Estimated by a model fitted to DFT

The +4 state of Hf in interstitial configuration in InGaAs2 [P-4m2] (ordered zinc-blende) was studied in ML-estimated HSE06, where its energy barrier for diffusion (excluding formation) equals 1.74 eV.
Vacancy-assisted Y on Ga sites (with V_Ga) carrying total charge +3 in GaSb [F-43m] (zinc-blende) was studied in ML-HSE06, where its migration energy equals 1.93 eV.
The Be-on-Si substitution next to interstitial Li in α-quartz SiO2 was studied in ML-HSE06, where its neutral complex dissociation energy equals 7.25 eV.
A Mn_i interstitial beside an extra, interstitial Be atom in wurtzite GaN was studied in ML-estimated HSE06 (remark: shallow levels aren't counted), where its (+2/+1) level measured from the valence band maximum equals 2.88 eV.